InAu<sub>2</sub>Ba<sub>5</sub> in I4/mcm, no. 140 was studied in ML-DFT (r2SCAN), where its mass per unit volume equals 6.17 g/cm3.
Within ML-HSE06+D3, BiMgYbCsO in Pnma, no. 62 is found to have a mass per unit volume of 7.25 g/cm3.